Machine-learning estimates, not calculations

compound; system; theory; association energy (energy released on pairing) for neutral defects [eV]
α-Al2O3; substitutional Si on the Al site paired with interstitial vanadium; ML-predicted HSE06 hybrid DFT; 2.5